Rough figures, taken from calculations and perturbed at random

Calculations on interstitial Ta diffusion in zinc selenide in F-43m (zinc-blende, doubly positive, unpaired electrons: 3) with approximate DFT (r2SCAN) (remark: If the spin changes on the way, to 1 unpaired electrons, the barrier in r2SCAN could be as low as 1.30 eV) yield a ΔE<sub>m</sub> for 3D migration of 1.97 eV.
With approximate DFT (r2SCAN), we obtain for interstitial Cl diffusion in calcium fluoride in Fm-3m (fluorite-type, singly positive) a ΔE<sub>m</sub> for 3D migration of 0.87 eV.
With approximate hybrid DFT (HSE06), we obtain for a Fe–vacancy defect pair (Fe<sub>Ga</sub>–v<sub>N</sub>) in alpha-gallium nitride a (0/+) defect level below the bottom of the conduction band of 1.86 eV.
Calculations on a C–Si defect pair (C<sub>O</sub>–Si<sub>Al</sub>) in corundum (alumina) with approximate hybrid DFT (HSE06) yield a (0/+) defect level below the bottom of the conduction band of 5.21 eV.
Calculations on a Zn–Zn defect pair (Zn<sub>In</sub>–Zn<sub>In</sub>) in cubic indium oxide with approximate hybrid DFT (HSE06) (remark: the host may rearrange around Zn_In–Zn_In(+1)) yield a (0/+) defect level above the top of the valence band of 1.05 eV.
With approximate hybrid DFT (HSE06), we obtain for Ti on Hf's site next to interstitial O in HfO2 in Pca21 a (0/2+) defect level below the bottom of the conduction band of 5.1 eV.
Calculations on S on Ge's site next to Sn on Ge's site in diamond-cubic Ge in Fd-3m with approximate hybrid DFT (HSE06) yield a pairing energy (E<sub>F</sub> at the VBM, > 0 is attractive) of -0.16 eV.
With approximate hybrid DFT (HSE06), we obtain for a Sb–Sb defect pair (Sb<sub>Ge</sub>–Sb<sub>Ge</sub>) in rutile germanium dioxide a pairing energy (E<sub>F</sub> at the VBM, > 0 is attractive) of -0.4 eV.
With approximate hybrid DFT (HSE06), we obtain for a Ga–Si defect pair (Ga<sub>Hf</sub>–Si<sub>Hf</sub>) in ordered Hf<sub>0.5</sub>Zr<sub>0.5</sub>O<sub>2</sub> in Pc (an ordered alloy) (remark: the host may rearrange around Ga_Hf–Si_Hf(+1); the host may rearrange around Ga_Hf–Si_Hf(+2)) a (+/2+) defect level above the top of the valence band of 0.64 eV.
Calculations on an Al–O defect pair (Al<sub>Si</sub>–O<sub>C</sub>) in 4H-silicon carbide in P6<sub>3</sub>mc with approximate hybrid DFT (HSE06) yield a (0/+) defect level above the top of the valence band of 2.63 eV.
Calculations on a Te–vacancy defect pair (Te<sub>Sb</sub>–v<sub>Sb</sub>) in cubic gallium antimonide with approximate hybrid DFT (HSE06) (remark: the host may rearrange around Te_Sb–v_Sb(+2); Te_Sb–v_Sb can rearrange into a lower defect; v_Sb can rearrange into a lower defect) yield a pairing energy (Te<sub>Sb</sub><sup>+</sup> + v<sub>Sb</sub><sup>+</sup> → (Te<sub>Sb</sub>–v<sub>Sb</sub>)<sup>2+</sup>, > 0 is attractive) of 0.42 eV.
Calculations on a Mg–vacancy defect pair (Mg<sub>Sc</sub>–v<sub>O</sub>) in cubic scandium oxide in Ia-3 with approximate hybrid DFT (HSE06) yield a pairing energy (Mg<sub>Sc</sub><sup>-</sup> + v<sub>O</sub><sup>+</sup> → (Mg<sub>Sc</sub>–v<sub>O</sub>)<sup>0</sup>, > 0 is attractive) of 0.41 eV.
Calculations on C on Si's site next to Ge on Si's site in β-Si3N4 in P63/m with approximate hybrid DFT (HSE06) (remark: the host may rearrange around C_Si–Ge_Si(-4); some electrons of C_Si–Ge_Si(-4) may be the host's own; C_Si–Ge_Si(-4) may not be converged) yield a (4-/2-) defect level above the top of the valence band of 4.79 eV.
With approximate hybrid DFT (HSE06), we obtain for a C–Sc defect pair (C<sub>N</sub>–Sc<sub>Al</sub>) in w-aluminum nitride (remark: C_N–Sc_Al(+4) may not be converged; C_N(+4) may not be converged) a pairing energy (C<sub>N</sub><sup>4+</sup> + Sc<sub>Al</sub><sup>0</sup> → (C<sub>N</sub>–Sc<sub>Al</sub>)<sup>4+</sup>, > 0 is attractive) of 0.29 eV.
With approximate hybrid DFT (HSE06), we obtain for a B–Ga defect pair (B<sub>Si</sub>–Ga<sub>Si</sub>) in quartz (silica) in P3<sub>2</sub>21 (remark: the host may rearrange around B_Si–Ga_Si(0)) a pairing energy (neutral pair from neutral constituents, > 0 is attractive) of 1.04 eV.
Calculations on interstitial Cr diffusion in zirconia in P2<sub>1</sub>/c (monoclinic, triply positive, unpaired electrons: 3) with approximate DFT (r2SCAN) yield a barrier to migration in the [1 0 1] direction of 1.9 eV.